Surrogate-model predictions

Compound & Functional & Remark & Interfacial work of separation [J m⁻²] \\
\hline
Sr(111) deposited on CoSi(001) (FeSi structure) & ML-estimated r2SCAN+rVV10 & this method has passed no lab check, and failed one on pairs that react & 2.07 \\
orthorhombic Sr2In2O5(100) deposited on cubic ScNiSb(100) & ML-estimated r2SCAN+rVV10 & - & 2.64 \\
P-6m2 WN(10-12) on R-3m Bi2GeTe4(0001) & ML-estimated r2SCAN+rVV10 & this method failed a lab check: work of separation & 1.71 \\
oP10-CrB4(001) deposited on hexagonal MgTe(10-10) & ML-estimated r2SCAN+rVV10 & this method failed a lab check: work of separation & 1.14 \\
tetragonal TiH2(101) deposited on orthorhombic PtF4(010) & ML-estimated r2SCAN+rVV10 & this method failed a lab check: work of separation & 4.38 \\
Ca(001) deposited on Y-ended YB2(0001) (aluminium diboride structure) & ML-estimated r2SCAN+rVV10 & this method has passed no lab check, and failed one on pairs that react & 1.27 \\
body-centered tetragonal In(101) deposited on rhombohedral KDyS2(10-14) & ML-estimated r2SCAN+rVV10 & this method failed a lab check: work of separation & 0.58 \\
L12 NbIr3(100) deposited on orthorhombic SnS(100) & ML-estimated r2SCAN+rVV10 & this method failed a lab check: work of separation & 2.24 \\
fcc Al(100) deposited on orthorhombic NbB(111) & ML-estimated r2SCAN+rVV10 & - & 3.63 \\
hexagonal Mg(0001) deposited on hexagonal ZrB2(10-11) & ML-estimated r2SCAN+rVV10 & - & 2.1 \\
orthorhombic SnS(100) deposited on trigonal SrMg2N2(10-11) & ML-estimated r2SCAN+rVV10 & - & 0.53 \\
orthorhombic PtGe2(010) deposited on orthorhombic W2C(111) & ML-estimated r2SCAN+rVV10 & - & 3.19 \\